Output of a DFT surrogate for known or invented materials

ML-r²SCAN run on amorphous SiO2/HfO2 with an oxide layer of 50% Ba and 50% Na (remark: a learned potential made the glass; this method failed a lab check; the HfO2 is largely crystalline) finished: V_th shift = -1.50 V
ML-r²SCAN run on a-SiO2/a-HfO2 heterostructure with a ternary oxide interlayer of 50 cation% Tb and 50 cation% W (remark: a learned potential made the glass; this method failed a lab check; the HfO2 is largely crystalline) finished: V_th shift = -0.23 V
ML-r²SCAN run on a-SiO2/a-HfO2 heterostructure with a ternary oxide interlayer of 75 cation% Po and 25 cation% C (remark: a learned potential made the glass; this method failed a lab check; the HfO2 is largely crystalline) finished: V_th shift = -0.96 V
ML-r²SCAN run on amorphous SiO2–HfO2 dielectric stack whose Ta–Zr–O interlayer contains 3.6×10¹⁴ cations per square centimetre (50% Ta and 50% Zr) (remark: a learned potential made the glass; this method failed a lab check; the HfO2 is largely crystalline) finished: V_th shift = -0.12 V
ML-r²SCAN run on amorphous SiO2/HfO2 with an oxide layer of 75% B and 25% Pr (remark: a learned potential made the glass; this method failed a lab check; the HfO2 is largely crystalline) finished: V_th shift = -0.33 V
ML-r²SCAN run on amorphous SiO2–HfO2 dielectric stack whose Mg–Y–O interlayer contains 3.6×10¹⁴ cations per square centimetre (50% Mg and 50% Y) (remark: a learned potential made the glass; this method failed a lab check; the HfO2 is largely crystalline) finished: V_th shift = -0.37 V
ML-r²SCAN run on a-SiO2/a-HfO2 heterostructure with a ternary oxide interlayer of 75 cation% Li and 25 cation% P (remark: a learned potential made the glass; this method failed a lab check; the HfO2 is largely crystalline) finished: V_th shift = -0.78 V
ML-r²SCAN run on amorphous SiO2/HfO2 with an oxide layer of 50% Be and 50% Ta (remark: a learned potential made the glass; this method failed a lab check; the HfO2 is largely crystalline) finished: V_th shift = 0.02 V
ML-r²SCAN run on amorphous SiO2/HfO2 with an oxide layer of 75% V and 25% Ti (remark: a learned potential made the glass; this method failed a lab check; the HfO2 is largely crystalline) finished: V_th shift = -0.22 V
ML-r²SCAN run on a-SiO2/a-HfO2 heterostructure with a ternary oxide interlayer of 50 cation% Cs and 50 cation% Zr (remark: a learned potential made the glass; this method failed a lab check; the HfO2 is largely crystalline) finished: V_th shift = -1.14 V
ML-r²SCAN run on a-SiO2/a-HfO2 heterostructure with a ternary oxide interlayer of 75 cation% Dy and 25 cation% Na (remark: a learned potential made the glass; this method failed a lab check; the HfO2 is largely crystalline) finished: V_th shift = -0.80 V
ML-r²SCAN run on amorphous SiO2/HfO2 with an oxide layer of 75% Po and 25% Zr (remark: a learned potential made the glass; this method failed a lab check; the HfO2 is largely crystalline) finished: V_th shift = -0.78 V